Approximate values: calculated results with some random noise added.

Going by approximate r²SCAN+rVV10 with HSE06 band edges, the barrier height for electrons going from LaCuO2 to AgAlS2 for an AgAlS2(101) [I-42d]/LaCuO2(01-12) [R-3m] heterostructure should be -0.05 eV.
The predicted barrier height for holes going from ZnAs to Sr2Si for a ZnAs(001) [Pbca]/Sr2Si(001) [Pnma] heterostructure, using approximate r²SCAN+rVV10 with HSE06 band edges, is -0.73 eV.
If approximate HSE06 hybrid DFT is used for a vacancy–C defect pair (VO–CN) in sinoite (disilicon dinitride oxide), the resulting binding energy for neutral defects (> 0 is attractive) is about 0.76 eV.
As for Al in place of Ge or Si at the interface of Ge on Si0.25Ge0.75(001) (1.59×10¹⁴ per cm²) (remark: the alloy is an ordered stand-in), the energy on the Ge site in the first atomic layer of Si0.25Ge0.75 relative to the main interface site with approximate r2SCAN meta-GGA comes out at about 0.1 eV.
In approximate r²SCAN+rVV10, the work of separation (WoS) associated with a Cu(111)/rhombohedral perovskite-type LaAlO3(10−10) stack (remark: this method failed a lab check: a work of adhesion's change between two substrates) is 1.10 J m-2.
